Calculated results with some random noise added

Lu on Hf's site next to Lu on Hf's site in monoclinic HfO2 (P21/c) was studied in approximate HSE06 (remark: the host may rearrange around Lu_Hf–Lu_Hf(0)), where its E_bind (isolated defects minus complex) for neutral defects equals 1.66 eV.
F on O's site next to interstitial H in alpha-quartz SiO2 (P3221) was studied in approximate HSE06, where its E_bind (isolated defects minus complex) for F_O (q = +1) + Hᵢ (q = -1) → (F_O–Hᵢ) (q = 0) equals 3.82 eV.
A complex of La on the Al site and a Cu interstitial in sapphire (Al₂O₃) was studied in approximate HSE06 (remark: La_Al–Cu_i(+4) may not be converged), where its E_bind (isolated defects minus complex) for Fermi level at the valence band maximum equals -0.47 eV.
Within approximate HSE06, a complex of Ge on the Si site and Mg on the Si site in 4H-SiC (P6₃mc) is found to have an E_bind (isolated defects minus complex) for Ge_Si (q = 0) + Mg_Si (q = -2) → (Ge_Si–Mg_Si) (q = -2) of -0.26 eV.
A complex of La on the Zr site and N on the O site in baddeleyite (ZrO₂) was studied in approximate HSE06, where its E_bind (isolated defects minus complex) for La_Zr (q = -1) + N_O (q = +1) → (La_Zr–N_O) (q = 0) equals 0.49 eV.
Within approximate HSE06, a complex of Si on the In site and Zr on the In site in c-In₂O₃ is found to have an E_bind (isolated defects minus complex) for Fermi level in the middle of the gap of -0.16 eV.
Al on Ga's site next to Ge on Ga's site in wurtzite GaN (P63mc) was studied in approximate HSE06, where its E_bind (isolated defects minus complex) for Al_Ga (q = 0) + Ge_Ga (q = +1) → (Al_Ga–Ge_Ga) (q = +1) equals -0.18 eV.
A complex of a substitutional Mg dopant and a H interstitial in C (Fd-3m) was studied in approximate HSE06, where its E_bind (isolated defects minus complex) for Mg_C (q = 0) + Hᵢ (q = +1) → (Mg_C–Hᵢ) (q = +1) equals 3.27 eV.
A complex of antisite Ga on the Zn sublattice and W on the In site in InGaZnO₄ (indium gallium zinc oxide) (P2/m) (an ordered alloy) was studied in approximate HSE06 (remark: Ga_Zn–W_In(+4) may not be converged; W_In(+3) may not be converged), where its E_bind (isolated defects minus complex) for Ga_Zn (q = +1) + W_In (q = +3) → (Ga_Zn–W_In) (q = +4) equals -0.84 eV.
A complex of Ga on the Al site and a vacant N site in wurtzite AlN (P6₃mc) was studied in approximate HSE06, where its E_bind (isolated defects minus complex) for Ga_Al (q = 0) + Va_N (q = 0) → (Ga_Al–Va_N) (q = 0) equals 0.49 eV.
Within approximate HSE06, a complex of Li on the Mg site and Sc on the Mg site in rock-salt MgO is found to have an E_bind (isolated defects minus complex) for Li_Mg (q = 0) + Sc_Mg (q = +1) → (Li_Mg–Sc_Mg) (q = +1) of 0.2 eV.
Within approximate HSE06, a complex of Si on the Al site and a vacant La site in rhombohedral LaAlO₃ (R-3c) is found to have an E_bind (isolated defects minus complex) for Si_Al (q = +1) + Va_La (q = -2) → (Si_Al–Va_La) (q = -1) of 0.11 eV.
A complex of antisite As on the Ga sublattice and Se on the As site in ZB GaAs was studied in approximate HSE06, where its E_bind (isolated defects minus complex) for As_Ga (q = 0) + Se_As (q = +1) → (As_Ga–Se_As) (q = +1) equals 0.8 eV.